Output of a DFT surrogate for materials that may not exist:

[ML-r2SCAN+rVV10] (001)-oriented Ge2OS surface [P21/m, monoclinic]: IP = 5.16 eV
[ML-r2SCAN+rVV10] fcc Ni(111) on top of hexagonal Ba4Ta2O9(0001) (remark: this method failed a lab check): ideal work of separation = 0.42 J m⁻²
[an ML model of a learned potential] melt-quenched amorphous 49Al2O3–36Y2O3–15La2O3 (mol%): ρ = 4.40 g/cm^3
[ML-r2SCAN+rVV10] Fm-3m YH2(111) on R-3m GeSb2Te4(0001) (remark: this method failed a lab check): ideal work of separation = 0.88 J m⁻²